Surrogate-model predictions

ZrSi2-type HfGe<sub>2</sub> (010)/cubic RuGe (100) interface | ML-r2SCAN+rVV10 (remark: this method failed a lab check: work of separation) | work of separation per unit area 3.07 J/m2
I4/mcm Mo5Ge3(101) on P63/mmc Tb(10-10) | ML-r2SCAN+rVV10 | work of separation per unit area 3.47 J/m2
α-Al (111)/orthorhombic HfSi<sub>2</sub> (021) interface | ML-r2SCAN+rVV10 | work of separation per unit area 1.93 J/m2
Pnma LaCrO3(110) covered by P4_2/mnm Bi2MgO6(101) | ML-r2SCAN+rVV10 | work of separation per unit area 2.24 J/m2
orthorhombic Cu<sub>3</sub>Sn (021)/monoclinic As<sub>2</sub>S<sub>3</sub> (010) interface | ML-r2SCAN+rVV10 (remark: this method failed a lab check: work of separation) | work of separation per unit area 0.68 J/m2
trigonal TiTe<sub>2</sub> (0001)/fcc Pd (110) interface | ML-r2SCAN+rVV10 | work of separation per unit area 1.77 J/m2
trigonal Ti<sub>3</sub>O (0001)/hexagonal MoSe<sub>2</sub> (0001) interface | ML-r2SCAN+rVV10 (remark: this method failed a lab check: work of separation) | work of separation per unit area 1.76 J/m2
orthorhombic CoGe<sub>2</sub> (201)/wurtzite-derived Zn<sub>2</sub>PN<sub>3</sub> (100) interface | ML-r2SCAN+rVV10 (remark: this method failed a lab check: work of separation) | work of separation per unit area 1.23 J/m2
zinc-blende ZnTe (110)/orthorhombic CaCl<sub>2</sub> (010) interface | ML-r2SCAN+rVV10 | work of separation per unit area 0.67 J/m2
hexagonal NbAu<sub>2</sub> (11-20)/cubic MgAl<sub>2</sub>O<sub>4</sub> (100) interface | ML-r2SCAN+rVV10 (remark: this method failed a lab check: work of separation) | work of separation per unit area 1.86 J/m2
monoclinic NbSb<sub>2</sub> (001)/hexagonal LiPd (0001) interface | ML-r2SCAN+rVV10 | work of separation per unit area 2.89 J/m2
orthorhombic PtGe<sub>2</sub> (010)/α-Al (111) interface | ML-r2SCAN+rVV10 | work of separation per unit area 1.93 J/m2
monoclinic AlNbO<sub>4</sub> (001)/orthorhombic AlInN<sub>2</sub> (100) [wurtzite (11-20)] interface | ML-r2SCAN+rVV10 | work of separation per unit area 1.15 J/m2
post-perovskite CaPtO<sub>3</sub> (001)/orthorhombic SiS<sub>2</sub> (110) interface | ML-r2SCAN+rVV10 | work of separation per unit area 0.37 J/m2
α-ThSiO<sub>4</sub> (110)/orthorhombic InGaN<sub>2</sub> (100) [wurtzite (11-20)] interface | ML-r2SCAN+rVV10 | work of separation per unit area 1 J/m2
L21 Co<sub>2</sub>FeAl (111)/cubic LaPb<sub>3</sub> (111) interface | ML-r2SCAN+rVV10 | work of separation per unit area 2.44 J/m2
tetragonal AuI (001)/loellingite FeAs<sub>2</sub> (010) interface | ML-r2SCAN+rVV10 | work of separation per unit area 0.25 J/m2
Cu(001) on BaO-ended BaSnO3(001) (cubic perovskite structure) | ML-r2SCAN+rVV10 (remark: this method failed a lab check: a work of adhesion's change between two substrates) | interface separation energy 0.77 J/m2
orthorhombic GeAsSe (001)/orthorhombic OsP<sub>2</sub> (010) interface | ML-r2SCAN+rVV10 | work of separation per unit area 0.44 J/m2
Pm-3m CuAu3(100) on Fd-3m TiW(100) [bcc (100)] | ML-r2SCAN+rVV10 | work of separation per unit area 4.01 J/m2
tetragonal Ta<sub>2</sub>B (001)/orthorhombic PdS<sub>2</sub> (001) interface | ML-r2SCAN+rVV10 (remark: this method failed a lab check: work of separation) | work of separation per unit area 2.84 J/m2
tetragonal CoPt (001)/cubic Laves phase PrPt<sub>2</sub> (110) interface | ML-r2SCAN+rVV10 | work of separation per unit area 4.1 J/m2
Pm-3m TmIn3(111) on R-3m CdCl2(0001) | ML-r2SCAN+rVV10 (remark: this method failed a lab check: work of separation) | work of separation per unit area 0.42 J/m2
hexagonal NiSb (0001)/cubic LaB<sub>6</sub> (111) interface | ML-r2SCAN+rVV10 | work of separation per unit area 2.64 J/m2